ML-r2SCAN with HSE06 band edges gives a strontium vacancy in cubic HfSr6O8 (Fm-3m, #225) (in the growth that favours it most) (remark: further charges may be stable) a formation energy with the Fermi level at midgap of 0.52 eV.
an ML model of the study of a defect (r2SCAN+rVV10, against HSE06's band edges, with one trapped carrier's self-interaction removed) gives O vacancy in SrAg2O4 (P42/mmc) (remark: further charges may be stable) a ΔE_f of the defect at midgap under optimal growth conditions for its formation of 1.19 eV.
an ML model of the study of a defect (r2SCAN+rVV10, against HSE06's band edges) predicts that interstitial H in SiGe2Te4Se2 (Ccce) (remark: further charges may be stable) has a ΔE_f of the defect at midgap under optimal growth conditions for its formation of 1.34 eV.
an ML model of the study of a defect (r2SCAN+rVV10, against HSE06's band edges) predicts that a hydrogen interstitial defect in monoclinic InMg2AgSe4 (Cm, #8) (remark: further charges may be stable) has a ΔE_f of the defect at midgap under optimal growth conditions for its formation of 1.20 eV.
ML-r2SCAN with HSE06 band edges gives a calcium-on-germanium antisite defect in orthorhombic Ca2GeSe4 (Pnma, #62) (in the growth that favours it most) (remark: further charges may be stable) a formation energy with the Fermi level at midgap of 2.30 eV.
ML-r2SCAN with HSE06 band edges predicts that a vanadium atom occupying a sulfur lattice site in tetragonal copper(I) sulfide (in the growth that favours it most) (remark: further charges may be stable) has a formation energy with the Fermi level at midgap of 3.05 eV.
ML-r2SCAN+rVV10 with HSE06 band edges predicts that an arsenic atom occupying a selenium lattice site in rhombohedral ScSiSe3 (R-3, #148) (in the growth that favours it most) (remark: further charges may be stable) has a formation energy with the Fermi level at midgap of 1.62 eV.
an ML model of the study of a defect (r2SCAN+rVV10, against HSE06's band edges) gives a hydrogen interstitial defect in monoclinic Sn2Zn2SbP3 (C2, #5) (remark: further charges may be stable) a ΔE_f of the defect at midgap under optimal growth conditions for its formation of 1.51 eV.
ML-r2SCAN with HSE06 band edges gives C on O's site in Li3PO4 (Pmn21) (in the growth that favours it most) (remark: further charges may be stable) a formation energy with the Fermi level at midgap of 4.17 eV.
ML-r2SCAN with HSE06 band edges gives a lithium atom occupying a calcium lattice site in pectolite (NaCa2Si3O9H) (in the growth that favours it most) (remark: further charges may be stable) a formation energy with the Fermi level at midgap of 0.32 eV.
ML-r2SCAN+rVV10 with HSE06 band edges predicts that In on Bi's site in Ba2BiInTe5 (Cmc21) (in the growth that favours it most) (remark: further charges may be stable) has a formation energy with the Fermi level at midgap of 0.25 eV.
ML-r2SCAN with HSE06 band edges predicts that a nitrogen vacancy in orthorhombic SnIn7BeScN10 (P2_12_12_1, #19) (in the growth that favours it most) (remark: further charges may be stable) has a formation energy with the Fermi level at midgap of -0.01 eV.
ML-r2SCAN with HSE06 band edges gives a potassium atom occupying a barium lattice site in hexagonal BaGeTeO6 (P-6c2, #188) (in the growth that favours it most) (remark: further charges may be stable) a formation energy with the Fermi level at midgap of 0.62 eV.
ML-r2SCAN with HSE06 band edges gives a chlorine atom occupying a sulfur lattice site in rhombohedral zinc sulfide (R3m, #160) (in the growth that favours it most) (remark: further charges may be stable) a formation energy with the Fermi level at midgap of 0.28 eV.
ML-r2SCAN+rVV10 with HSE06 band edges gives a lead atom occupying a bismuth lattice site in orthorhombic BiMgSr2Sb (Cmc2_1, #36) (in the growth that favours it most) (remark: further charges may be stable) a formation energy with the Fermi level at midgap of 0.38 eV.
ML-r2SCAN with HSE06 band edges gives Ru on Cu's site in YCuO2 (P63/mmc) (in the growth that favours it most) (remark: further charges may be stable) a formation energy with the Fermi level at midgap of 3.42 eV.